Calculated results with some random noise added

When a substitutional Al atom adjacent to a substitutional Al atom in α-germanium is calculated with approximate DFT-HSE06, the pairing energy (E_F at the CBM, energy released on pairing) is -0.6 eV. When a substitutional La impurity at the Al site adjacent to an interstitial Cu atom in α-aluminium oxide is calculated with approximate DFT-HSE06, the pairing energy (La_Al (q = 0) + Cu_i (q = +1) → (La_Al-Cu_i) (q = +1), energy released on pairing) is 0.35 eV. When a substitutional N impurity at the C site adjacent to a Si vacancy defect in β-carborundum is calculated with approximate DFT-HSE06 (remark: v_Si can rearrange into a lower defect), the pairing energy (neutral pair from neutral constituents, energy released on pairing) is 2.63 eV. When a substitutional P impurity at the Si site adjacent to a substitutional S impurity at the O site in quartz (silicon dioxide) in P3221, #154 is calculated with approximate DFT-HSE06, the pairing energy (P_Si (q = -1) + S_O (q = 0) → (P_Si-S_O) (q = -1), energy released on pairing) is 0.59 eV. When La on Hf's site next to Sc on Hf's site in HfZrO4 in Pc (an ordered alloy) is calculated with approximate DFT-HSE06 (remark: the host may rearrange around La_Hf–Sc_Hf(0)), the pairing energy (neutral pair from neutral constituents, energy released on pairing) is 0.91 eV. When a substitutional Zn atom adjacent to an interstitial F atom in diamond cubic elemental silicon in Fd-3m, #227 is calculated with approximate DFT-HSE06, the pairing energy (neutral pair from neutral constituents, energy released on pairing) is 2.08 eV. When a substitutional F impurity at the O site adjacent to a substitutional La impurity at the Hf site in ferroelectric orthorhombic hafnium dioxide is calculated with approximate DFT-HSE06, the pairing energy (neutral pair from neutral constituents, energy released on pairing) is 5.27 eV. When a substitutional Ge impurity at the La site adjacent to an interstitial H atom in hexagonal lanthanum(III) oxide is calculated with approximate DFT-HSE06, the pairing energy (Ge_La (q = +1) + H_i (q = +1) → (Ge_La-H_i) (q = +2), energy released on pairing) is 0.78 eV. When a substitutional P impurity at the Si site adjacent to a substitutional Y impurity at the Hf site in zircon-type hafnium orthosilicate is calculated with approximate DFT-HSE06, the pairing energy (P_Si (q = +1) + Y_Hf (q = 0) → (P_Si-Y_Hf) (q = +1), energy released on pairing) is -0.09 eV. We ran approximate DFT-HSE06 on a substitutional Al impurity at the Zr site adjacent to a substitutional Mg impurity at the Zr site in baddeleyite (zirconium oxide) (remark: the host may rearrange around Al_Zr–Mg_Zr(+1); the host may rearrange around Mg_Zr(+1)) and found that its pairing energy (Al_Zr (q = 0) + Mg_Zr (q = +1) → (Al_Zr-Mg_Zr) (q = +1), energy released on pairing) is 1.6 eV. We ran approximate DFT-HSE06 on a substitutional Fe impurity at the Ga site adjacent to an interstitial F atom in hexagonal gallium(III) nitride (remark: Fe_Ga–F_i(+1) can rearrange into a lower defect; Fe_Ga–F_i can rearrange into a lower defect; F_i can rearrange into a lower defect) and found that its pairing energy (Fe_Ga (q = 0) + F_i (q = +1) → (Fe_Ga-F_i) (q = +1), energy released on pairing) is -0.32 eV. When a substitutional Be impurity at the Al site adjacent to a substitutional Ge impurity at the Al site in 2H-aluminium nitride is calculated with approximate DFT-HSE06, the pairing energy (Be_Al (q = 0) + Ge_Al (q = +1) → (Be_Al-Ge_Al) (q = +1), energy released on pairing) is -0.04 eV. We ran approximate DFT-HSE06 on a substitutional Be impurity at the Ga site adjacent to a substitutional Be impurity at the Ga site in monoclinic gallia and found that its pairing energy (Be_Ga (q = -1) + Be_Ga (q = 0) → (Be_Ga-Be_Ga) (q = -1), energy released on pairing) is 0.11 eV. We ran approximate DFT-HSE06 on a substitutional Al impurity at the In site adjacent to a substitutional W impurity at the In site in bixbyite indium sesquioxide in Ia-3, #206 and found that its pairing energy (Al_In (q = 0) + W_In (q = +3) → (Al_In-W_In) (q = +3), energy released on pairing) is 0.18 eV. We ran approximate DFT-HSE06 on the O self-interstitial adjacent to the O self-interstitial in InGaZnO4 (indium gallium zinc oxide) in P2/m, #10 (an ordered alloy) and found that its pairing energy (E_F at midgap, energy released on pairing) is -0.54 eV.